Calculated results with some random noise added

compound; space group; system; method; remark; result
monoclinic HfO₂; P2₁/c; defect pair of a Sn dopant on a Hf site and a N dopant on an O site; approximate HSE06; some electrons of N_O–Sn_Hf(-3) may be the host's own; (-/3-) charge transition level above the VBM 4.88 eV
alpha-Al₂O₃; -; defect pair of a Cu interstitial and a C dopant on an O site; approximate HSE06; a level of C_O–Cu_i may be missing; pairing energy (C_O[2-] + Cuᵢ[+] → (C_O–Cuᵢ)[-], positive if bound) 2.56 eV
α-quartz SiO₂; -; defect pair of a K interstitial and a Mg dopant on a Si site; approximate HSE06; the host may rearrange around Mg_Si(0); pairing energy (neutral pair from neutral constituents, positive if bound) 7.42 eV
beta-Ga2O3; C2/m; Al on Ga's site next to Li on Ga's site; approximate HSE06; -; pairing energy (Al_Ga[0] + Li_Ga[-] → (Al_Ga–Li_Ga)[-], positive if bound) -0.45 eV